Estimated by a model fitted to DFT

NbSi2(10-10) on TaO2(100) was studied in surrogate r²SCAN+rVV10, where its ideal work of separation equals 1.65 J/m2.
Within surrogate r²SCAN+rVV10, KDyS2(0001) on Ba2PCl(0001) is found to have an ideal work of separation of 0.14 J/m2.
RuAs2(010) on NdAlO3(10-11) was studied in surrogate r²SCAN+rVV10, where its ideal work of separation equals 0.83 J/m2.
Within surrogate r²SCAN+rVV10, V2GaC(10-10) on rhombohedral GeTe(11-20) (remark: this method failed a lab check: work of separation) is found to have an ideal work of separation of 1.27 J/m2.
Within surrogate r²SCAN+rVV10, NiGe(011) on Pt2B(0001) is found to have an ideal work of separation of 2.94 J/m2.
Within surrogate r²SCAN+rVV10, Pt2Si3(0001) on ZrRu(110) is found to have an ideal work of separation of 4.01 J/m2.
ZrB12(100) on NaI(100) was studied in surrogate r²SCAN+rVV10 (remark: this method failed a lab check: work of separation), where its ideal work of separation equals 0.43 J/m2.
Within surrogate r²SCAN+rVV10, WSi2(110) on VRh3(100) is found to have an ideal work of separation of 5.23 J/m2.
Within surrogate r²SCAN+rVV10, ZnSe(100) on NaLuS2(10-14) is found to have an ideal work of separation of 0.88 J/m2.
Co2Al9(001) on SrS(100) was studied in surrogate r²SCAN+rVV10 (remark: this method failed a lab check: work of separation), where its ideal work of separation equals 0.98 J/m2.
Within surrogate r²SCAN+rVV10, I4/m Ba2CaWO6(112) on Fd-3m Co3O4(110) is found to have an ideal work of separation of 2.1 J/m2.
Within surrogate r²SCAN+rVV10, Mo3Ge(100) on MgBe2N2(0001) (remark: this method failed a lab check: work of separation) is found to have an ideal work of separation of 1.38 J/m2.
Ru2B3(10-10) on CsBr(110) was studied in surrogate r²SCAN+rVV10 (remark: this method failed a lab check: work of separation), where its ideal work of separation equals 0.59 J/m2.
Na2HgO2(110) on IrSb3(110) was studied in surrogate r²SCAN+rVV10, where its ideal work of separation equals 0.78 J/m2.
Within surrogate r²SCAN+rVV10, Ti4O5(100) on FeAl3Si2(001) is found to have an ideal work of separation of 2.32 J/m2.
TaNi2(110) on SbI3(0001) was studied in surrogate r²SCAN+rVV10 (remark: this method failed a lab check: work of separation), where its ideal work of separation equals 1.01 J/m2.
CoAl(110) on ScRh3(110) was studied in surrogate r²SCAN+rVV10, where its ideal work of separation equals 4.56 J/m2.
Within surrogate r²SCAN+rVV10, HoMg(100) on Ni2Ge(100) is found to have an ideal work of separation of 3.48 J/m2.
Within surrogate r²SCAN+rVV10, P42/mnm CoGa3(100) on P42/mnm TiO2(100) (remark: this method failed a lab check: work of separation) is found to have an ideal work of separation of 0.99 J/m2.
CuScO2(11-20) on KMgF3(100) was studied in surrogate r²SCAN+rVV10, where its ideal work of separation equals 1.06 J/m2.
TaSb2(10-1) on Sb(0001) was studied in surrogate r²SCAN+rVV10, where its ideal work of separation equals 0.49 J/m2.
Within surrogate r²SCAN+rVV10, LaFeO3(110) on SrSb2O6(11-20) is found to have an ideal work of separation of 2.16 J/m2.
Within surrogate r²SCAN+rVV10, Nb3Pt(110) on ScB12(110) is found to have an ideal work of separation of 5.73 J/m2.
Within surrogate r²SCAN+rVV10, ThSe2(101) on Sm2O2Te(101) is found to have an ideal work of separation of 0.55 J/m2.
Ru(10-11) on SrPd2(111) was studied in surrogate r²SCAN+rVV10, where its ideal work of separation equals 2.86 J/m2.
Nb(111) on ZrTe2(0001) was studied in surrogate r²SCAN+rVV10, where its ideal work of separation equals 1.88 J/m2.
Within surrogate r²SCAN+rVV10, Be(0001)/KTaO3(110) (remark: this method failed a lab check: a work of adhesion's change between two substrates) is found to have an ideal work of separation of 0.97 J/m2.
Within surrogate r²SCAN+rVV10, Pd(001) on OsB2(210) (ruthenium diboride structure) (remark: this method has passed no lab check, and failed one on pairs that react) is found to have an ideal work of separation of 3.74 J/m2.
Within surrogate r²SCAN+rVV10, Cu2S(101) on BaSrTi2O6(110) [perovskite (100)] is found to have an ideal work of separation of 0.67 J/m2.
Im-3m Mo(110) on I4/mcm Hf2Si(101) was studied in surrogate r²SCAN+rVV10, where its ideal work of separation equals 4.08 J/m2.
tetragonal MoO2(100) on Ac(111) was studied in surrogate r²SCAN+rVV10, where its ideal work of separation equals 2.73 J/m2.
Within surrogate r²SCAN+rVV10, V3Sb(100) on NbB(010) is found to have an ideal work of separation of 4.55 J/m2.